Surrogate-model predictions

Formula	Space group	Case	Functional	Result
antiferrodistortive strontium titanium oxide	-	(Mn_Ti + V_O) complex	ML-estimated HSE	binding energy Eb (energy cost of separating the pair) for Mn_Ti (q = +2) + V_O (q = +2) → (Mn_Ti-V_O) (q = +4) 0 eV
cassiterite (stannic oxide)	-	(In_Sn + La_Sn) complex	ML-predicted HSE	binding energy Eb (energy cost of separating the pair) for In_Sn (q = -1) + La_Sn (q = -1) → (In_Sn-La_Sn) (q = -2) -0.36 eV
aluminium arsenide	-	(Cd_Al + Te_As) complex	ML-estimated HSE	binding energy Eb (energy cost of separating the pair) for neutral defects 2.62 eV
β-Ga2O3	C2/m	In on Ga's site next to Nb on Ga's site	ML-HSE	binding energy Eb (energy cost of separating the pair) for Fermi level at the conduction band minimum 0.04 eV